amorphous (SnO₂)₀.₆₆(HfO₂)₀.₃₄ by ML-r2SCAN+rVV10 (remark: a learned potential made the glass) → density ρ 7.51 g cm⁻³
BaMo₂N₁₆ (P4/m) by ML-r2SCAN, quasi-harmonic to first order → mean linear thermal expansion coefficient at 300 K from r2SCAN 28.3 ppm/K
amorphous Si₀.₄₁Y₀.₃₈Al₀.₂₁O₁.₃₇N₀.₂₂₃ by ML-r2SCAN with HSE06's shift (remark: a learned potential made the glass; this method failed a lab check) → predicted optical gap E_opt from Tauc extrapolation 5.20 eV
AlCaPd₄ (P6/mmm), neutral point defect V_Pd, Pd-rich by ML-DFT (r2SCAN) → defect formation enthalpy ΔHf 1.20 eV
As₂Cs₂KLu (Ibam), (101) surface plane by ML-DFT (r2SCAN) → valence band maximum below the vacuum level 2.33 eV
Ba₂O₄Zr (I4/mmm), point defect Au_Zr, in the growth that favours it most by ML-r2SCAN with HSE06 band edges (remark: further charges may be stable) → E_form (EF at midgap) 1.49 eV
GaSb₂ (Fddd), Sb–Ga antisite pair, charge: 0 by ML-DFT (r2SCAN) → formation energy of a close antisite pair 1.14 eV
AlO₂Sr₈ (C2/m) by ML-r2SCAN+rVV10 → predicted E_gap 0.00 eV
TiRh on top of Al₂O₃, with 7 interfacial O atoms per nm² by ML-DFT (r2SCAN) (remark: a learned potential made the glass; this method failed a lab check) → effective metal work function 4.59 eV
Sc2(CN2)3 (R-3c), P on N's site by ML-r2SCAN with HSE06 band edges (remark: further charges may be stable) → trap level Et − Ev (+1/0) 1.38 eV
Fm-3m Co2MnSi(111) on Pnma GeSe(100), fit 2 by ML-r2SCAN+rVV10 with HSE06 band edges (remark: this method failed a lab check) → electron injection barrier 0.32 eV
Sr2MgPoO6 (Fm-3m) by ML-DFT (r2SCAN) → predicted E_gap 1.47 eV